Approximate values from a learned model for possibly hypothetical materials (not calculations)

Within ML-r2SCAN, a-Al2O3 with a crystalline Zr3ScN4 overlayer, with 4.5 interfacial O atoms per nm² (remark: a learned potential made the glass) is found to have a unrelaxed work of separation of 4.44 J/m².

crystalline CuW on amorphous HfSiO4 was studied in ML-r2SCAN (remark: a learned potential made the glass), where its unrelaxed work of separation equals 1.68 J/m².

a-Al2O3 with a crystalline W3MoC4 overlayer was studied in ML-r2SCAN (remark: a learned potential made the glass), where its unrelaxed work of separation equals 1.04 J/m².

Within ML-r2SCAN, crystalline Zr3Mo on amorphous HfO2 with 2 O/nm² between them (remark: a learned potential made the glass) is found to have a unrelaxed work of separation of 3.61 J/m².

a-ZrO2 with a crystalline Mo3TiN4 overlayer was studied in ML-r2SCAN (remark: a learned potential made the glass), where its unrelaxed work of separation equals 2.19 J/m².

a-HfO2 with a Si3Ni overlayer was studied in ML-r2SCAN (remark: a learned potential made the glass), where its unrelaxed work of separation equals 1.94 J/m².

a-ZrO2 with a crystalline HfAlN2 overlayer was studied in ML-r2SCAN (remark: a learned potential made the glass), where its unrelaxed work of separation equals 3.55 J/m².

a-SiO2 with a Cr3Bi overlayer was studied in ML-r2SCAN (remark: a learned potential made the glass), where its unrelaxed work of separation equals 0.05 J/m².

crystalline Hf3ScN4 on amorphous HfSiO4 was studied in ML-r2SCAN (remark: a learned potential made the glass), where its unrelaxed work of separation equals 1.28 J/m².

Within ML-r2SCAN, a-HfSiO4 with a crystalline Pt3TaN4 overlayer, with 2 interfacial O atoms per nm² (remark: a learned potential made the glass) is found to have a unrelaxed work of separation of 1.63 J/m².

a-ZrO2 with a crystalline Ti3HfC4 overlayer, with 7 interfacial O atoms per nm² was studied in ML-r2SCAN (remark: a learned potential made the glass), where its unrelaxed work of separation equals 3.52 J/m².

Mn3Ga on amorphous SiO2 was studied in ML-r2SCAN (remark: a learned potential made the glass), where its unrelaxed work of separation equals 0.37 J/m².

a-Al2O3 with a Sr3Co overlayer was studied in ML-r2SCAN (remark: a learned potential made the glass), where its unrelaxed work of separation equals 2.37 J/m².

a-Al2O3 with a crystalline Tc3Pt overlayer, with 7 interfacial O atoms per nm² was studied in ML-r2SCAN (remark: a learned potential made the glass), where its unrelaxed work of separation equals 1.68 J/m².

a-SiO2 with a crystalline TaWC2 overlayer was studied in ML-r2SCAN (remark: a learned potential made the glass), where its unrelaxed work of separation equals 0.83 J/m².

crystalline Ta3HfN4 on amorphous SiO2 was studied in ML-r2SCAN (remark: a learned potential made the glass), where its unrelaxed work of separation equals 0.54 J/m².